{"formula": "Si0.125Ge0.875/Si0.84375Ge0.15625 on Si0.6875Ge0.3125(001)", "xc": "ML-HSE06 with spin–orbit coupling", "remark": "this method failed a lab check", "barrier height for electrons going from Si0.125Ge0.875 to Si0.84375Ge0.15625 [eV]": -0.40}
{"formula": "tetragonal RbAuS2(1 0 0) surface", "sg": "P4/mbm", "xc": "ML-r²SCAN+rVV10", "ionization potential (IP) [eV]": 5.46}